CeHg₂Bi (P4/mmm, #123) | ML-DFT (r2SCAN) | bulk modulus 55 GPa
fcc gold, dilute Cd impurity | ML-DFT (r2SCAN) | heat of solution from its element -0.7 eV
In₀.₁₂₅Ga₀.₈₇₅As₀.₈₁₂₅P₀.₁₈₇₅/AlAs₁₋ₓPₓ (x = 0.1875) heterojunction, pseudomorphic on AlAs₀.₈₁₂₅P₀.₁₈₇₅(110) | ML-HSE06 + SOC (remark: this method failed a lab check) | hole barrier from the first layer into the second 0.6 eV
CdGa4O7 (Cc), (010) surface | ML-r2SCAN+rVV10 | ionization potential 7.0 eV
amorphous (SiO₂)₀.₅₇₆(Na₂O)₀.₁₇₆(ZrO₂)₀.₂₄₇ | ML-r2SCAN+rVV10 (remark: a learned potential made the glass) | formation energy -3.0 eV/atom
KUO2(AsO3)3 (C2/c), K migration by the vacancy mechanism, charge: 1, path: the easiest | ML-HSE06 on a learned potential's paths | migration barrier 1.3 eV
NbB2 on GaN(000-1) | ML-DFT (r2SCAN) | interface energy 0.4 J/m²
In₀.₂₅Ga₀.₇₅As₀.₁₂₅Sb₀.₈₇₅/InₓAl₁₋ₓAs (x = 0.6875) heterojunction, pseudomorphic on InP(001) | ML-HSE06 + SOC (remark: this method failed a lab check) | hole barrier from the first layer into the second 1.0 eV
monoclinic Ga₂O₃(100)/cubic CdS(110) heterojunction | ML-r2SCAN+rVV10 with HSE06 band edges | valence offset (film less substrate) -1.5 eV
PbGa2I6 (R3) | ML-r2SCAN+rVV10 | electron effective mass 0.9 m_e
NaPd2Ga2N2F (Cmcm) | ML-DFT (r2SCAN) | bulk modulus 95 GPa
Fm-3m DyH2(111) on I41/amd BaCu2O2(100) | ML-r2SCAN+rVV10 with HSE06 band edges (remark: this method failed a lab check; 4f levels left out) | electron barrier 0.2 eV
(110)-oriented La₆Sb₃Te₄Pd₈ surface (P4mm, #99) | ML-DFT (r2SCAN) | work function 3.6 eV
LaRu₂/GaN(10-10) contact | ML-r2SCAN with HSE06 band edges (remark: this method failed a lab check) | electron barrier 1.2 eV
(0001)-oriented Ca₂YBiO₆ surface (R-3, #148), from the bulk band edges | ML-DFT (r2SCAN) | ionization potential 5.1 eV
Ra₄Sr₂La₂Co₄O₁₅ (Cc, #9) | ML-r2SCAN+U | electron effective mass 32 m_e
PdTe₂/α-In₂Se₃ monolayer (tetrahedral In down) | ML-r2SCAN+rVV10 | unrelaxed work of separation 0.3 J/m²
bixbyite-structured In₂O₃(110) with a W(110) overlayer | ML-r2SCAN+rVV10 with HSE06 band edges | electron barrier -0.6 eV
Fm-3m DyH2(111) on R-3m RbLuSe2(11-20), fit 2 | ML-r2SCAN+rVV10 with HSE06 band edges (remark: this method failed a lab check; 4f levels left out) | electron barrier 0.3 eV
CsBa₇Zr₈O₂₄ (Pm-3m, #221), Vac(O)× center, O-rich limit | ML-DFT (r2SCAN) | formation energy 0.2 eV
Sr3SnN3 (R-3) | ML-DFT (r2SCAN) | electronic permittivity by r2SCAN 6.9
Cs5Np3IrF24 (P21) | ML-DFT (r2SCAN) | estimated band gap 0.7 eV
Li₉Si₁₂Ag₃Sb₁₈Te₈P₆ (P2, #3), Vac(P) center, at the chemical potential limit most favorable to the defect | ML-r2SCAN with HSE06 band edges (remark: further charges may be stable) | formation energy with Fermi level in mid gap 1.5 eV
Sr₆Al₅Sb₃P₆ (P2₁, #4) | ML-r2SCAN+rVV10 | estimated band gap 1.3 eV
a-Ti₀.₇Ga₀.₃O₁.₈₅ gate dielectric on MoTe₂ monolayer | ML-r2SCAN with hybrid band edges (remark: a learned potential made the glass; this method failed a lab check) | electron barrier 0.2 eV
Pb(001) on SrMoO4(001) (scheelite structure) | ML-r2SCAN+rVV10 (remark: this method failed a lab check) | work of separation 0.3 J/m²
Sc₂Pd₃PtFe₂ (P3m1, #156) | ML-DFT (r2SCAN) | estimated band gap 0.0 eV
(101)-oriented BaP₄Se₂ surface (Pnma, #62), from the bulk band edges | ML-hybrid DFT (HSE06) | ionization potential 5.3 eV
amorphous Al₀.₅₃Hf₀.₄₇O₀.₇₄₅N₀.₆₆ | ML-r2SCAN+rVV10 (remark: a learned potential made the glass) | formation energy -2.5 eV/atom
ZnCuNiO₃ (P2₁, #4) | ML-hybrid DFT (HSE06) | electronic permittivity 4.7
Sr2SbO2(PO4) (Pnma), (001) surface | ML-DFT (r2SCAN) | ionization potential 5.2 eV
SnVAsO (I4mm, #107) | ML-DFT (r2SCAN) | shear modulus 32 GPa